# Output of a DFT surrogate for materials that may not exist

compound & symmetry & theory & photon energy at which the direct absorption coefficient reaches 1 μm⁻¹ [eV] \\
\hline
Rb5KI6 & C2/c & ML-r2SCAN+rVV10 shifted to the HSE06 gap & 4.93 \\
orthorhombic NH₃SO₃ & Pbca, #61 & ML-r2SCAN+rVV10 shifted to the HSE06 gap & 8.76 \\